Every entry in this file is a machine-learned estimate of what the listed functional would return, not a calculated or measured result. Some random noise has been added.

In the case of an interstitial Au atom held at a complex of one vacancy and four Sn on adjoining lattice sites in silicon, the interstitial binding energy (relative to the existing neutral cluster and a distant neutral interstitial, positive if bound) from ML-predicted HSE06 is 2.6 eV.
The film-substrate work of separation (including relaxation, with the impurity remaining on the surface where it is more stable) for the interface between CoAl(110) and Co-ended CoSi(111) (FeSi structure) containing 12.8 Ti atoms per square nanometre (remark: this method has passed no lab check, and failed one on pairs that react), according to ML-predicted r2SCAN+rVV10, is 4.7 J/m2.
For the pair binding energy (energy of the isolated neutral defects minus that of the neutral pair) of SiGe, ordered as zinc blende (the real alloy is random) containing La at a site normally held by Ge and substitutional F on the Si site as nearest neighbours, ML-predicted HSE06 yields 3.87 eV.
ML-predicted HSE06 predicts the binding energy for Si occupying one In site as a nearest neighbour of an extra Cl atom between lattice sites in zinc-blende InP (remark: all defects neutral) to be 0.6 eV.
For the relaxed work of separation (impurity left on the energetically preferred surface) for the Zn(0001)/W-ended WC(0001) (tungsten carbide structure) interface with B at an areal density of 11.7 nm^-2 (remark: this method has passed no lab check, and failed one on pairs that react), the ML-predicted r2SCAN+rVV10 value is about 1.3 J/m2.
ML-predicted r2SCAN predicts the solute segregation energy (energy with the dopant at its preferred interface site less that with it in the semiconductor) for an interstitial Hf atom at the interface of Lu on Si(110) (remark: an idealized interface) to be -2.0 eV.
Checked the ML-predicted HSE06 complex binding energy (sum of the two neutral formation energies minus that of the neutral pair) for a pair of adjacent defects in SiGe (F-43m) comprising one S atom in an interstitial position and substitutional Hf on the Si site and got 1.83 eV.
